Surrogate-model predictions

Q: What does surrogate r2SCAN+rVV10 give for an YbPd(110) (Pm-3m)/Co(100) (Fm-3m) junction?
A: The work of separation per unit area is 2.68 J/m^2.

Task: estimate the surrogate r2SCAN+rVV10 result for Fm-3m ThGe(100) on Cmcm CaAg(001).
Answer: work of separation per unit area 1.45 J/m^2

Task: estimate the surrogate r2SCAN+rVV10 result for a HfSiS(001) (P4/nmm)/Ca<sub>3</sub>SnO(110) (Pm-3m) junction (remark: this method failed a lab check: work of separation).
Answer: work of separation per unit area 0.74 J/m^2

Task: estimate the surrogate r2SCAN+rVV10 result for a Bi<sub>4</sub>Si<sub>3</sub>O<sub>12</sub>(100) (I-43d)/KCl(100) (Fm-3m) junction.
Answer: work of separation per unit area 0.35 J/m^2

Task: estimate the surrogate r2SCAN+rVV10 result for a V(110) coating on Si-terminated CoSi(111) (remark: this method has passed no lab check, and failed one on pairs that react).
Answer: interface separation energy 4.88 J/m^2

Q: What does surrogate r2SCAN+rVV10 give for a Ta(110) (Im-3m)/CaZrO<sub>3</sub>(100) (Pnma) junction (remark: this method failed a lab check: work of separation)?
A: The work of separation per unit area is 2.25 J/m^2.

Q: What does surrogate r2SCAN+rVV10 give for a CoSn(0001) (P6/mmm)/Ti<sub>3</sub>AlC(111) (Pm-3m) junction?
A: The work of separation per unit area is 4.55 J/m^2.

Task: estimate the surrogate r2SCAN+rVV10 result for P63/mmc Mg(10-10) on P6/mmm YCu5(10-10).
Answer: work of separation per unit area 2.06 J/m^2

Q: What does surrogate r2SCAN+rVV10 give for a TaIr<sub>3</sub>(100) (Pm-3m)/Mo<sub>2</sub>N(001) (I4<sub>1</sub>/amd) junction?
A: The work of separation per unit area is 4.62 J/m^2.

Task: estimate the surrogate r2SCAN+rVV10 result for a Cu<sub>2</sub>ZnSiTe<sub>4</sub>(110) (I-42m)/CsAu(110) (Pm-3m) junction.
Answer: work of separation per unit area 0.67 J/m^2

Task: estimate the surrogate r2SCAN+rVV10 result for a NiS(02-21) (R3m)/YSi<sub>2</sub>(10-10) (P6/mmm) junction.
Answer: work of separation per unit area 1.83 J/m^2

Q: What does surrogate r2SCAN+rVV10 give for a ZnSe<sub>2</sub>(110) (Pa-3)/ZrO<sub>2</sub>(110) (Fm-3m) junction?
A: The work of separation per unit area is 0.79 J/m^2.

Task: estimate the surrogate r2SCAN+rVV10 result for a LaNi<sub>2</sub>(100) (Fd-3m)/La<sub>2</sub>Sn<sub>2</sub>O<sub>7</sub>(100) (Fd-3m) junction (remark: this method failed a lab check: work of separation).
Answer: work of separation per unit area 4.28 J/m^2

Q: What does surrogate r2SCAN+rVV10 give for a C(100) (Fd-3m)/ThOSe(001) (P4/nmm) junction?
A: The work of separation per unit area is 1.18 J/m^2.

Task: estimate the surrogate r2SCAN+rVV10 result for P6/mmm MgB2(10-11) on Immm K2PtS2(011) (remark: this method failed a lab check: work of separation).
Answer: work of separation per unit area 0.63 J/m^2

Q: What does surrogate r2SCAN+rVV10 give for a HoTl(110) (Pm-3m)/Si<sub>3</sub>Ge(112) (P-4m2) [diamond structure (110)] junction (remark: this method failed a lab check: work of separation)?
A: The work of separation per unit area is 2.44 J/m^2.

Task: estimate the surrogate r2SCAN+rVV10 result for a Pd<sub>3</sub>Te<sub>2</sub>(110) (Cmcm)/OsP<sub>2</sub>(010) (Pnnm) junction (remark: this method failed a lab check: work of separation).
Answer: work of separation per unit area 2.1 J/m^2

Q: What does surrogate r2SCAN+rVV10 give for Cr(110) on In2O3(11−20) (corundum structure) (remark: this method failed a lab check: a work of adhesion's change between two substrates)?
A: The interface separation energy is 3.43 J/m^2.

Task: estimate the surrogate r2SCAN+rVV10 result for a FePt(100) (P4/mmm)/V<sub>5</sub>Si<sub>3</sub>(110) (I4/mcm) junction.
Answer: work of separation per unit area 4.97 J/m^2

Q: What does surrogate r2SCAN+rVV10 give for Fm-3m TaN(100) on P-3m1 Mg3Nb6O11(01-12) (remark: this method failed a lab check: work of separation)?
A: The work of separation per unit area is 2.28 J/m^2.

Task: estimate the surrogate r2SCAN+rVV10 result for I4/mmm TiH2(112) on I-42d CdSnAs2(101) (remark: this method failed a lab check: work of separation).
Answer: work of separation per unit area 1.05 J/m^2

Task: estimate the surrogate r2SCAN+rVV10 result for a Li<sub>2</sub>S(111) (Fm-3m)/Ag<sub>2</sub>SeO<sub>4</sub>(001) (Fddd) junction.
Answer: work of separation per unit area 0.68 J/m^2

Q: What does surrogate r2SCAN+rVV10 give for a SrS<sub>2</sub>(112) (I4/mcm)/LiF(100) (Fm-3m) junction?
A: The work of separation per unit area is 0.47 J/m^2.

Q: What does surrogate r2SCAN+rVV10 give for a Rh(001) coating on CeO<sub>2</sub>(111) (remark: this method failed a lab check: a work of adhesion's change between two substrates)?
A: The interface separation energy is 1.91 J/m^2.